Output of a DFT surrogate for possibly hypothetical materials:

Calculations on RaSe3 (No. 113) with ML-HSE06 hybrid DFT yield an estimated bandgap energy of 1.9 eV.
Calculations on the dilute limit of Ru doping in Mg (No. 229) with ML-r2SCAN meta-GGA yield a solution energy relative to the elemental solute of 0.1 eV.
With ML-optB86b-vdW, we obtain for Ag2Cr3TaS8 (No. 166) an estimated bandgap energy of 0.0 eV.
Calculations on a Cr contact to Si(001), with interfacial B with ML-r2SCAN meta-GGA yield a specific interfacial energy of 1.0 J/m².
Calculations on the (100) surface of Mn2Ni4GeAs (P21/m) with ML-r2SCAN meta-GGA yield a specific surface energy of 1.3 J/m².
With ML-r2SCAN meta-GGA, we obtain for Ag2Zn3O4 (No. 111) (evaluated at temperature T = 300 K) a phonon thermal conductivity of the isotopically pure crystal of 4 W/m-K.
With ML-r²SCAN+rVV10, we obtain for LaBO2I2 (No. 99) an effective mass of holes of 0.9 m₀.
Calculations on EuMg2FeH8 (No. 164) (evaluated at temperature T = 300 K) with ML-r2SCAN meta-GGA yield a phonon thermal conductivity of the isotopically pure crystal of 6 W/m-K.